According to ML-HSE06, alpha-PbGe₄O₉ has a predicted band gap of 5.06 eV.
According to ML-r²SCAN+U, FrKAs₃P₃O₁₆ in P-1 has a m_e* of 0.69 m0.
According to ML-HSE06+SOC, the GaSb/AlAsSb (Sb content 75%) interface, coherently strained to (110)-oriented GaSb (remark: this method failed a lab check) has a VBO (first layer − the second layer) of 0.55 eV.
According to ML-r²SCAN, NaPrO₂ in Pnma (remark: without LO-TO splitting) has a highest phonon wavenumber at q = 0 (without LO–TO splitting) of 536 cm^-1.